Approximate values from a learned model (not simulated directly).

ML-r²SCAN run on amorphous GaSbSe (atomic ratio Ga:Sb:Se = 24:20:56) (remark: a learned potential made the glass) finished: DC dielectric constant = 18.5
ML-r2SCAN+rVV10 run on Gd2O3(110) [Ia-3]/AsS2(100) [P2_1] interface (remark: this method failed a lab check) finished: work of separation = 0.76 J m⁻²
ML-r2SCAN+rVV10 run on C8H8Cl4N4Zn (space group Cmcm) finished: electron effective mass = 4.3 m0
ML-r²SCAN run on film of LaZn5 on 4H-SiC(000-1) finished: interfacial energy σ = 1.70 J m⁻²
ML-r²SCAN run on Ba2BiNdTi2O9 (space group Cmmm) finished: electron effective mass = 0.86 m0
ML-r²SCAN run on a-Al2O3 with a Cu3Ag overlayer, with 2 O/nm² at the interface (remark: a learned potential made the glass; this method failed a lab check) finished: metal gate effective work function = 4.88 eV
ML-r2SCAN+rVV10 run on (111)-oriented Rb2YBiS4 surface (space group P2/m) finished: ionisation energy = 4.56 eV
ML-PBEsol run on Nb3MnW2C (space group Fd-3m) finished: bulk modulus B_0 = 264 GPa
ML-r2SCAN+rVV10 run on Li3Al3H24C4N16 (space group P4/n) finished: electron effective mass = 0.87 m0
ML-HSE06 run on amorphous Si–Y–Al–O–N (22.5 at.% Si, 13.8 at.% Y, 3.2 at.% Al, 41.2 at.% O and 19.4 at.% N) (remark: a learned potential made the glass) finished: estimated E_g (with band tails) = 4.50 eV
ML-r2SCAN+rVV10 run on C6H15NO8 (space group P2_1) finished: static dielectric constant = 4.30
ML-r²SCAN run on amorphous SbSeS (atomic ratio Sb:Se:S = 7:9:84) (remark: a learned potential made the glass) finished: DC dielectric constant = 6.28
ML-r2SCAN+rVV10 with HSE06 band edges run on SrPd5(0001) [P6/mmm]/La4Ti3O12(0001) [R-3] interface (remark: this method failed a lab check) finished: electron injection barrier = 1.14 eV
ML-r2SCAN+rVV10 with HSE06 band edges run on BaS3(001) [P-42_1m]/BN(110) [F-43m] heterojunction finished: VBO (BaS3 relative to BN) = 1.08 eV
ML-r2SCAN+rVV10 run on (101)-oriented La2Pd4Pb3 surface (space group Cmce) finished: work function = 3.70 eV
ML-r²SCAN run on KNdZnTe3 (space group Pm), temperature: 300 finished: κ_L (avg., isotopically pure, 300 K, r2SCAN-BTE) = 0.81 W/(m K)